Ca1 Co2 Sn2 (space group P4/nmm)
functional: ML-r²SCAN
density: 6.54 g/cm³

Al12 B1 W5 (space group Cmmm)
functional: ML-r²SCAN
density: 8.00 g/cm³

As1 Ge1 P1 Zn1 (space group R3m)
functional: ML-r2SCAN+rVV10
density: 4.79 g/cm³

Bi4 Cu2 K2 U1 (space group C2/m)
functional: ML-r²SCAN
density: 7.79 g/cm³

Cr1 Pt3 Ra1 Te3 (space group R3̄m)
functional: ML-r2SCAN+rVV10
density: 10.3 g/cm³

Au14 Cd6 Li1 Ni28 Sr21 (space group R3̄)
functional: ML-r²SCAN
density: 7.77 g/cm³

O3 Sr1 Th1 (space group Pnma)
functional: ML-r²SCAN
density: 7.20 g/cm³

Cs1 Cu1 F1 Hf1 O3 (space group Pmc2₁)
functional: ML-r²SCAN
density: 6.63 g/cm³

Cu10 Ga29 Mo2 Y28 (space group Im3̄m)
functional: ML-r²SCAN
density: 6.24 g/cm³

In8Hg9H4O19 (space group P1)
functional: ML-r²SCAN
density: 8.68 g/cm³

Na2 O4 Rh1 Sc1 (space group P2/m)
functional: ML-r²SCAN
density: 4.78 g/cm³

In1 Ni5 Pt1 (space group Cmcm)
functional: ML-r²SCAN
density: 11.3 g/cm³